Estimates from a network trained on simulations for known or invented materials (not first-principles results):

Crystal	Symmetry	Theory	Stiffness coefficient c$_{13}$ [GPa]
V$_4$SnC$_2$Re	P6/mmm	ML-DFT-r2SCAN	139